Approximate values from a learned model for possibly hypothetical materials (not simulated directly)

At the ML-r²SCAN level, SrTi2WO8 (R-3m, No. 166) shows a S-wave velocity V_S of 3.0 km s⁻¹.

According to ML-r²SCAN+rVV10, Sr15Si5I6Br4 (Fddd, No. 70) has a S-wave velocity V_S of 2.0 km s⁻¹.

According to ML-r²SCAN, PuMgZnRuBr2 (C2/m, No. 12) has a S-wave velocity V_S of 1.5 km s⁻¹.

At the ML-r²SCAN level, La2Bi2O7 (P2_1, No. 4) shows a S-wave velocity V_S of 2.4 km s⁻¹.

At the ML-r²SCAN level, CaSnF6 (R-3, No. 148) shows a S-wave velocity V_S of 2.0 km s⁻¹.

At the ML-r²SCAN+rVV10 level, SrPb4Se5 (R-3m, No. 166) shows a S-wave velocity V_S of 2.0 km s⁻¹.

At the ML-r²SCAN level, ScNiAs (P4mm) shows a S-wave velocity V_S of 3.3 km s⁻¹.

At the ML-r²SCAN level, YMgPt2P2 (P63/mmc) shows a S-wave velocity V_S of 2.3 km s⁻¹.

At the ML-r²SCAN level, Hf2CrGe2 (C2/m) shows a S-wave velocity V_S of 2.7 km s⁻¹.

At the ML-r²SCAN level, La4GeNi3 (Pmmm, No. 47) shows a S-wave velocity V_S of 1.6 km s⁻¹.

At the ML-r²SCAN level, Mg9Al2In6Ag4 (Cmmm, No. 65) shows a S-wave velocity V_S of 2.0 km s⁻¹.

According to ML-r²SCAN+U, CuFe2O4(SeO3)2 (P-1) has a S-wave velocity V_S of 2.8 km s⁻¹.

According to ML-r²SCAN, Ti2TcRh (Fm-3m) has a S-wave velocity V_S of 3.6 km s⁻¹.

According to ML-r²SCAN, ThVB4 (Cmmm, No. 65) has a S-wave velocity V_S of 4.8 km s⁻¹.

At the ML-r²SCAN level, GdAl6CoPd2 (P3m1, No. 156) shows a S-wave velocity V_S of 3.3 km s⁻¹.

At the ML-r²SCAN+rVV10 level, Fr2YInBr6 (Fm-3m, No. 225) shows a S-wave velocity V_S of 1.3 km s⁻¹.

According to ML-r²SCAN, Nb3Mn2FeC (P4/nmm, No. 129) has a S-wave velocity V_S of 3.6 km s⁻¹.

According to ML-r²SCAN, Ga8BiSb7 (F-43m, No. 216) has a S-wave velocity V_S of 2.4 km s⁻¹.

At the ML-r²SCAN level, Sc3NbAl8 (R3m, No. 160) shows a S-wave velocity V_S of 5.1 km s⁻¹.

According to ML-r²SCAN, La2MnPd3 (P6_3/mmc, No. 194) has a S-wave velocity V_S of 1.7 km s⁻¹.

According to ML-r²SCAN, K3WO2(CN)4 (P-1, No. 2) has a S-wave velocity V_S of 1.6 km s⁻¹.

According to ML-r²SCAN, Cu2SnGe (Pmmn) has a S-wave velocity V_S of 2.1 km s⁻¹.

According to ML-r²SCAN, Mn4FeGe (C2/m, No. 12) has a S-wave velocity V_S of 2.9 km s⁻¹.

According to ML-r²SCAN+U+rVV10, FeI4 (P2_1/c, No. 14) has a S-wave velocity V_S of 1.07 km s⁻¹.

At the ML-r²SCAN level, Al12Cr2Si2AgRh4 (R3, No. 146) shows a S-wave velocity V_S of 3.7 km s⁻¹.

At the ML-r²SCAN level, Rh2CoNiGe4 (Amm2, No. 38) shows a S-wave velocity V_S of 2.9 km s⁻¹.

At the ML-r²SCAN level, Mn2Pd9Sn (P4/mmm, No. 123) shows a S-wave velocity V_S of 2.2 km s⁻¹.

At the ML-r²SCAN level, LaAuSi3 (I4mm, No. 107) shows a S-wave velocity V_S of 2.4 km s⁻¹.

At the ML-r²SCAN level, Na2SO3 (P-3m1, No. 164) shows a S-wave velocity V_S of 2.9 km s⁻¹.

At the ML-r²SCAN+rVV10 level, C2H12INNa2O8P2 (P21/m) shows a S-wave velocity V_S of 2.2 km s⁻¹.

At the ML-r²SCAN level, TmNi2Si2C (I4/mmm, No. 139) shows a S-wave velocity V_S of 3.3 km s⁻¹.

According to ML-r²SCAN, Y9Ti4Fe3Au4C12 (I-4m2, No. 119) has a S-wave velocity V_S of 3.2 km s⁻¹.